Estimates, from a fitted model

For each compound: ML-estimated forbidden gap [eV]; ML-estimated tensile modulus [GPa]
GaS$_{0.7}$Te$_{0.3}$, 2.2, 49
zinc cadmium phosphide Zn$_{0.44}$Cd$_{2.56}$P$_2$, 0.79, 68
Ga$_2$SBiBr$_7$, 2.8, 20
InSb0.97As0.03, 0.17, 55
La0.97Nd0.03TaO4, 4.3, 170
Li$_2$SnC$_4$O$_8$, 3.7, 44
EuCdGe2AsSe6, 1.8, 45
Li$_2$CdSiSe$_4$ (Pc, monoclinic), 2.9, 41
GaBiSeF$_4$, 2.9, 53
sodium manganese niobium sulfide Na$_4$MnNb$_2$S$_8$, 2.0, 51
RbNdYCuS4, 2.0, 74
Ti$_{0.8}$Ge$_{0.2}$O$_2$, 3.1, 230
NiBiS0.01O2.99, 1.1, 150
Al$_4$Ag$_2$Zn$_3$SiS$_{12}$, 3.5, 66
KErP$_2$V$_2$O$_{12}$, 2.9, 100
sodium strontium tin telluride Na$_2$SrSnTe$_4$, 1.3, 24